Estimates for ideal, clean interfaces

compound, functional, remark, work of separation [J m-2]
Cr₃Si(110)/Au(110), estimated r2SCAN+rVV10, -, 3.8
A15 W(110)/LaSe(100), estimated r2SCAN+rVV10, -, 2.2
TiSi₂(010) (Fddd)/PbS(111), estimated r2SCAN+rVV10, this method failed a lab check: work of separation, 1
AgInTe₂(110)/tetragonal BaTiO₃(210), estimated r2SCAN+rVV10, -, 0.8
P-42m AgIn5Se8(001) on P3121 Te(10-10), estimated r2SCAN+rVV10, -, 0.3
BaAg₂(011)/cubic CdS(110), estimated r2SCAN+rVV10, this method failed a lab check: work of separation, 1.1
PtSn₂(110)/Ba₂ZrS₄(001), estimated r2SCAN+rVV10, this method failed a lab check: work of separation, 0.6
R-3c Al2O3(0001) on F-43m InSb(111)B, estimated r2SCAN+rVV10, -, 1.2
CrSb(10-10)/Bi₂TeO₅(100), estimated r2SCAN+rVV10, this method failed a lab check: work of separation, 0.2
FePd(101)/V₃B₂(100), estimated r2SCAN+rVV10, -, 4.4
N-terminated Ta₂N(−12−11)/Os(0001) interface, estimated r2SCAN+rVV10, "this method has passed no lab check, and failed one on pairs that react", 4.4
Ga(100)/ZrSiSe(001), estimated r2SCAN+rVV10, -, 0.5